Estimated by a model fitted to DFT

crystal	symmetry	case	method	remark	result
zinc-blende Si0.5Ge0.5	-	arsenic–hydrogen complex (As_Ge–H_i), compositionally ordered alloy	ML-HSE06	shallow levels aren't counted	(2+/0) thermodynamic transition level above the valence band edge 0 eV
cubic BAs	-	nitrogen–zirconium complex (N_As–Zr_B)	ML-HSE06	-	E_bind ((N_As-Zr_B) (q = -1) formed from N_As (q = -1) + Zr_B (q = +1) + e⁻, positive if bound) 1.86 eV
4H-SiC	P63mc	Bi on C's site next to P on Si's site	ML-estimated HSE06	-	E_bind (neutral pair from neutral constituents, positive if bound) 1.94 eV
monoclinic ZrO2	P21/c	Be on Zr's site next to P on Zr's site	estimated HSE06	shallow levels aren't counted	(+/−) thermodynamic transition level below the conduction band edge 3.81 eV
Si	-	tantalum–hydrogen complex (Ta_Si–H_i)	ML-predicted HSE06	-	E_bind ((Ta_Si-H_i) (q = 0) formed from Ta_Si (q = +1) + H_i (q = -1), positive if bound) 1.37 eV
monoclinic Ga2O3	-	molybdenum–lithium complex (Mo_Ga–Li_i)	ML-HSE06	-	E_bind (Fermi level at the host's own trapped hole's level, positive if bound) -1.01 eV
zircon (ZrSiO4)	-	gallium–vacancy complex (Ga_O–Vac_Zr)	ML-HSE06	-	E_bind ((Ga_O-Vac_Zr) (q = -3) formed from Ga_O (q = +1) + Vac_Zr (q = -4), positive if bound) 3.71 eV
HfZrO4	Pc	C on O's site next to Li on Hf's site, an ordered alloy	ML-predicted HSE06	shallow levels aren't counted	(5+/3+) thermodynamic transition level above the valence band edge 1.11 eV
anatase TiO2	I41/amd, No. 141	iron–vacancy complex (Fe_Ti–Vac_O)	surrogate HSE06	shallow levels aren't counted	(+/0) thermodynamic transition level above the valence band edge 3.1 eV
AlN	-	indium–manganese complex (In_Al–Mn_i)	estimated HSE06	-	E_bind ((In_Al-Mn_i) (q = +4) formed from In_Al (q = 0) + Mn_i (q = +4), positive if bound) -0.11 eV
CaF2	Fm-3m, No. 225	carbon–lithium complex (C_F–Li_Ca)	estimated HSE06	shallow levels aren't counted	(0/−) thermodynamic transition level above the valence band edge 5.55 eV
alpha-Al2O3	R-3c	Si on Al's site next to W on Al's site	ML-HSE06	-	E_bind (EF at the CBM, positive if bound) 0.33 eV
α-quartz SiO2	-	gallium hopping between interstitial positions, q=+3	surrogate HSE06	-	migration barrier 0.19 eV
α-SnO	P4/nmm, No. 129	silver–hafnium complex (Ag_Sn–Hf_Sn)	surrogate HSE06	-	E_bind (EF at the VBM, positive if bound) 0.16 eV
GaN	-	boron–hafnium complex (B_Ga–Hf_Ga)	surrogate HSE06	-	E_bind (EF at the VBM, positive if bound) 0.11 eV
ZnTe	F-43m	B migration by the interstitial mechanism, zinc-blende, charge 0	ML-estimated r2SCAN	-	migration barrier 0.71 eV